Formula & Symmetry & Functional & ⟨ε$_{2}$^inter⟩ (800–2500 nm) \\
\hline
BaNiAl4 & Cmcm & ML-r²SCAN & 40.7 \\
SnZr$_{2}$Zn$_{2}$ & P4/mbm, no. 127 & ML-r²SCAN & 34.7 \\
titanium yttrium boride TiYB4 & P4/mmm & ML-r²SCAN & 14.7 \\
TiNb$_{2}$B$_{6}$ & P6/mmm, no. 191 & ML-r²SCAN & 29.8 \\
Y$_{2}$InHg$_{2}$ & F-43m, no. 216 & ML-r²SCAN & 34.7 \\
Sc$_{3}$Fe$_{2}$Ga$_{3}$ & Cmcm, no. 63 & ML-r²SCAN & 37.9 \\
Sr$_{2}$Pt$_{4}$ZnCu$_{3}$ & P-4m2, no. 115 & ML-r²SCAN & 30.1 \\
ThPd2Ge2 & I4/mmm & ML-r²SCAN & 21.7 \\
Sr$_{3}$Pd$_{2}$O$_{7}$ & I4/mmm, no. 139 & ML-r²SCAN & 6.3 \\
Sc$_{2}$CuGa$_{3}$Ge$_{4}$ & P-4m2, no. 115 & ML-r²SCAN & 52.3 \\
Ca$_{2}$Ni$_{3}$Ir & P6$_{3}$/mmc, no. 194 & ML-r²SCAN & 43.2 \\
FMgSi4Sn2 & P4/mmm & ML-r²SCAN & 12.5 \\
SrPd$_{2}$Sn$_{4}$ & P4$_{2}$/mnm, no. 136 & ML-r²SCAN & 45.2 \\
Y$_{8}$Ti$_{3}$MnO$_{2}$ & Pm, no. 6 & ML-r²SCAN & 30.2 \\
PdAu$_{3}$Zn$_{8}$ & I-4, no. 82 & ML-r²SCAN & 53.8 \\
Ti$_{8}$Ni$_{3}$Ru & P4/mmm, no. 123 & ML-r²SCAN & 38.8 \\